Estimated by a model fitted to DFT

estimated r2SCAN predicts that Ti atom at an interstitial site in the 0 charge state in HfSiO4 (zircon-type) has a migration barrier of 0.61 eV.

surrogate HSE06 predicts that H migration by the vacancy mechanism in SiC (space group P63mc) (4H, on Si's site, paired with a vacancy of Si, charge +1) has a diffusion barrier of 4.54 eV.

ML-estimated r2SCAN gives vacancy-assisted As on O sites (with V_O) [-1] in rock-salt MgO a rate-limiting migration barrier of 4.78 eV.

surrogate r2SCAN predicts that the P interstitial in the +3 charge state in ZnTe (zinc-blende) has a rate-limiting migration barrier of 1.01 eV.

ML-predicted r2SCAN predicts that O atom at an interstitial site [-2] in GaN (wurtzite) has a hopping barrier for long-range diffusion of 1.71 eV.

ML-estimated HSE06 gives As_int(+1) in quartz-type GeO2 a long-range migration barrier of 0.89 eV.

surrogate r2SCAN predicts that P_int(+1) in Al2O3 (space group C2/m) (θ-phase) has a rate-limiting migration barrier of 0.71 eV.

surrogate r2SCAN predicts that the +3 state of Mn in interstitial configuration in Cu2O (space group Pn-3m) (cuprite) has a migration energy of 0.73 eV.

ML-r2SCAN predicts that F_O–V_O pair in charge state +3 in SrTiO3 (space group I4/mcm) (tetragonal) has a diffusion barrier of 0.67 eV.

ML-estimated HSE06 gives Br migration by the interstitial mechanism in Si (space group Fd-3m) (diamond-cubic, charge -1) an activation energy for migration of 1.23 eV.

ML-predicted r2SCAN gives the +1 state of F atom at an interstitial site in wurtzite ZnO a migration barrier of 1.36 eV.

ML-HSE06 gives C migration by the interstitial mechanism in BeO (space group P63mc) (wurtzite, charge 0) a migration barrier of 1.76 eV.